CsCl-type NdZn(100) on a β-K$_{2}$SO$_{4}$(100) substrate | ML-r2SCAN+rVV10 with HSE06 band edges (remark: this method failed a lab check; 4f levels left out) | electron barrier: 1.73 eV
Cs$_{4}$KI$_{5}$ (I4/mmm) | ML-r2SCAN+rVV10 | formation energy: -1.73 eV per atom
TaF$_{4}$ (I4/mmm) | ML-r2SCAN+rVV10 and HSE06 | electronic permittivity: 2.62
Mg$_{3}$Cu$_{3}$Pd$_{9}$PtO$_{18}$ (Pm) | ML-r2SCAN (remark: without LO-TO splitting) | highest zone-center phonon frequency: 653 cm⁻¹